Machine-learning estimates, not calculations

estimated r2SCAN+rVV10 run on film of trigonal Ag2F(10-10) on orthorhombic IrSi(011) finished: work of separation W_sep = 2.49 J m-2
estimated r2SCAN+rVV10 run on film of B2 VTc(110) on brownmillerite-type Ca2Al2O5(010) (remark: this method failed a lab check: work of separation) finished: work of separation W_sep = 2.03 J m-2
estimated r2SCAN+rVV10 run on Fd-3m La2Hf2O7(110) on F-43m CuI(110) finished: work of separation W_sep = 0.36 J m-2
estimated r2SCAN+rVV10 run on film of AlB2-type YbSi2(11-20) on hexagonal GaS(0001) (remark: this method failed a lab check: work of separation) finished: work of separation W_sep = 0.49 J m-2
estimated r2SCAN+rVV10 run on Cmce Ga(001) on P63/mmc Cd(10-11) finished: work of separation W_sep = 1.21 J m-2
estimated r2SCAN+rVV10 run on F-43m InAs(110) on I-42d AgInSe2(101) finished: work of separation W_sep = 0.67 J m-2
estimated r2SCAN+rVV10 run on film of cubic TiRu(110) on β′-TaRu(101) finished: work of separation W_sep = 5.62 J m-2
estimated r2SCAN+rVV10 run on film of tetragonal Ti5Se4(100) on cubic ZnSe(110) (remark: this method failed a lab check: work of separation) finished: work of separation W_sep = 0.3 J m-2
estimated r2SCAN+rVV10 run on Fd-3m LaRh2(110) on P6/mmm HfB2(10-11) finished: work of separation W_sep = 3.82 J m-2
estimated r2SCAN+rVV10 run on film of monoclinic Pd5B2(201) on cubic HfN(100) finished: work of separation W_sep = 2.82 J m-2
estimated r2SCAN+rVV10 run on film of cubic LaZn(111) on rutile IrO2(101) finished: work of separation W_sep = 4.41 J m-2
estimated r2SCAN+rVV10 run on film of α-Ta(100) on L21 Co2FeAl(111) finished: work of separation W_sep = 5.47 J m-2
estimated r2SCAN+rVV10 run on Pt(111) on C-ended W2C(110) (ζ-Fe2N structure) (remark: this method has passed no lab check, and failed one on pairs that react) finished: work of separation W_sep = 3.83 J m-2
estimated r2SCAN+rVV10 run on film of hexagonal Sc5Ge3(0001) on trigonal Li2CeP2(0001) (remark: this method failed a lab check: work of separation) finished: work of separation W_sep = 1.47 J m-2
estimated r2SCAN+rVV10 run on Ti-ended Ti2SC(0001) covered by Bi(0001) (remark: this method has passed no lab check, and failed one on pairs that react) finished: work of separation W_sep = 1.87 J m-2
estimated r2SCAN+rVV10 run on Pm-3m HoHg(110) on Pm-3m FeNi3(110) finished: work of separation W_sep = 3.55 J m-2
estimated r2SCAN+rVV10 run on Fm-3m TiN(100) on Pm-3m BaMoO3(111) finished: work of separation W_sep = 2.21 J m-2
estimated r2SCAN+rVV10 run on TaN-ended ε-TaN-type TaN(11−21) covered by Mo(110) (remark: this method has passed no lab check, and failed one on pairs that react) finished: work of separation W_sep = 3.59 J m-2
estimated r2SCAN+rVV10 run on film of tetragonal ScVO4(100) on trigonal PtS2(0001) finished: work of separation W_sep = 0.34 J m-2
estimated r2SCAN+rVV10 run on film of fcc Au(111) on tetragonal Dy2O2Te(103) (remark: this method failed a lab check: work of separation) finished: work of separation W_sep = 1 J m-2
estimated r2SCAN+rVV10 run on film of zircon-type CaCrO4(100) on rhombohedral BaSnF6(11-20) finished: work of separation W_sep = 0.4 J m-2
estimated r2SCAN+rVV10 run on film of β′-NbRu(111) on rhombohedral HgIn(01-12) finished: work of separation W_sep = 2.91 J m-2
estimated r2SCAN+rVV10 run on film of D022 NbGa3(101) on fcc Pd(100) finished: work of separation W_sep = 3.94 J m-2
estimated r2SCAN+rVV10 run on film of pyrite-type CuS2(100) on α-Pt2Si(100) finished: work of separation W_sep = 1.38 J m-2